## corundum-type Nb₂Mg₄O₉, arsenic-for-oxygen substitution
ML-r2SCAN with HSE06 band edges results
remark: further charges may be stable
transition level above valence band (0/-1): 3.30 eV

## cubic Zn₃Cu₁₂Ge (zinc copper germanide) (space group Fm3̄m, cubic)
ML-GGA-PBEsol results
shear modulus: 46.1 GPa

## Al0.875Ga0.125As/Ge on InP(001)
ML-HSE06 + spin-orbit coupling results
remark: this method failed a lab check
electron barrier from the first layer into the second: -0.40 eV

## amorphous GeO₂-La₂O₃-Nb₂O₅-PbO (20.5 mol% PbO, 17.3 mol% La₂O₃ and 10.9 mol% Nb₂O₅, balance GeO₂)
ML-r2SCAN with HSE06's shift results
remark: a learned potential made the glass; this method failed a lab check
estimated Tauc gap: 4.24 eV

## rock-salt TbN (100)/cubic NaBr (100) stack
ML-r2SCAN+rVV10 results
remark: this method failed a lab check
work of separation: 0.40 J/m²

## tetragonal Rb₂PdSe₁₆ (rubidium palladium selenide) (space group P4̄b2, tetragonal), calcium-for-rubidium substitution
ML-r2SCAN with HSE06 band edges results
remark: further charges may be stable
transition level above valence band (+1/0): 1.28 eV

## Ti3Be4Si4 (space group Immm), (103) surface
ML-RPBE results
adsorption energy of OH by RPBE: -1.31 eV

## monolayer MoSe2 on In(101)
ML-r2SCAN+rVV10 results
unrelaxed work of separation: 0.44 J/m²

## Al₀.₀₆₂₅Ga₀.₉₃₇₅P₀.₆₂₅Sb₀.₃₇₅–In₀.₇₅Al₀.₂₅As₀.₉₃₇₅P₀.₀₆₂₅ heterointerface on In₀.₅Al₀.₅As(001)
ML-HSE06 + spin-orbit coupling results
remark: this method failed a lab check
electron barrier from the first layer into the second: -0.42 eV

## Ga₂AsSb (001) with a HfOs overlayer
ML-r2SCAN with HSE06 band edges results
remark: this method failed a lab check
electron barrier: 0.04 eV

## Sb (0001)–BaO (110) (rock salt structure) interface
ML-r2SCAN+rVV10 with HSE06 band edges results
electron barrier: 0.87 eV

## P21/m Zn3Mo2O9(001) on F-43m SiC(110)
ML-r2SCAN+rVV10 with HSE06 band edges results
valence offset (film less substrate): -1.69 eV